Q: What does ML-hybrid DFT (HSE06) give for the (112) facet of strontium molybdate (space group No. 63) (from the bulk band edges)?
A: The IP is 8.5 eV.

Q: What does ML-r2SCAN+rVV10 give for the (102) facet of Hf7K4Te6Se10S3 (space group No. 4) (from the bulk band edges)?
A: The IP is 4.9 eV.

Task: estimate the ML-hybrid DFT (HSE06) result for the (10-11) facet of Zr2HfSe6 (space group No. 162) (from the bulk band edges).
Answer: IP 5.9 eV

Q: What does ML-DFT (r2SCAN) give for the (001) facet of Mo2Bi4O11 (space group No. 2) (from the bulk band edges)?
A: The IP is 5.2 eV.

Q: What does ML-r2SCAN+U give for the (110) facet of AlAgF5 (space group No. 15) (from the bulk band edges)?
A: The IP is 9.3 eV.

Q: What does ML-r2SCAN+U give for the (01-12) surface of TiVO3 (space group R-3) (from the bulk band edges)?
A: The IP is 3.8 eV.

Q: What does ML-r2SCAN+rVV10 give for the (12-1) facet of Ga4MnMgSe8 (space group No. 5) (from the bulk band edges)?
A: The IP is 6.4 eV.

Q: What does ML-hybrid DFT (HSE06) give for the (100) surface of RaCuV2O7 (space group Pnma) (from the bulk band edges)?
A: The IP is 7.4 eV.

Task: estimate the ML-hybrid DFT (HSE06) result for the (0001) facet of Mg2SrAs2 (space group No. 164) (from the bulk band edges).
Answer: IP 4.1 eV

Task: estimate the ML-DFT (r2SCAN) result for the (110) facet of strontium hexafluorozirconate (space group No. 67) (from the bulk band edges).
Answer: IP 9.3 eV

Q: What does ML-hybrid DFT (HSE06) give for the (011) surface of SrRuO4 (space group P21/c) (from the bulk band edges)?
A: The IP is 6.9 eV.

Task: estimate the ML-hybrid DFT (HSE06) result for the (010) facet of Sr2CuV2O8 (space group No. 12) (from the bulk band edges).
Answer: IP 7.7 eV

Q: What does ML-hybrid DFT (HSE06) give for the (010) surface of NaMgF4 (space group P21/c) (from the bulk band edges)?
A: The IP is 10.1 eV.

Q: What does ML-r2SCAN+rVV10 give for the (001) surface of BaLaAgSe3 (space group P21/m) (from the bulk band edges)?
A: The IP is 5.0 eV.

Q: What does ML-DFT (r2SCAN) give for the (112) facet of AgBaAsO4 (space group No. 63) (from the bulk band edges)?
A: The IP is 5.6 eV.

Q: What does ML-r2SCAN+U give for the (001) facet of WNiDyNaO6 (space group No. 4) (from the bulk band edges) (remark: 4f levels left out)?
A: The IP is 5.2 eV.

Q: What does ML-DFT (r2SCAN) give for the (100) facet of Al2NiSe2O2 (space group No. 5) (from the bulk band edges)?
A: The IP is 6.0 eV.

Q: What does ML-r2SCAN+rVV10 give for the (210) facet of In8SbAs6P (space group No. 215) (from the bulk band edges)?
A: The IP is 4.9 eV.

Task: estimate the ML-r2SCAN+rVV10 result for the (100) facet of Sn4AsPSe12 (space group No. 4) (from the bulk band edges).
Answer: IP 5.7 eV

Q: What does ML-r2SCAN+rVV10 give for the (102) surface of Cd4TeSeS2 (space group I-42m) (from the bulk band edges)?
A: The IP is 5.9 eV.

Q: What does ML-DFT (r2SCAN) give for the (110) facet of HfTeO4 (space group No. 109) (from the bulk band edges)?
A: The IP is 6.5 eV.

Task: estimate the ML-hybrid DFT (HSE06) result for the (10-12) facet of GaScLiHSe4 (space group No. 164) (from the bulk band edges).
Answer: IP 6.0 eV

Task: estimate the ML-r2SCAN+U result for the (010) facet of vanadium(III) phosphate (space group No. 63) (from the bulk band edges).
Answer: IP 7.5 eV

Q: What does ML-hybrid DFT (HSE06) give for the (001) surface of SrGeCr(SbO4)2 (space group P-1) (from the bulk band edges)?
A: The IP is 4.5 eV.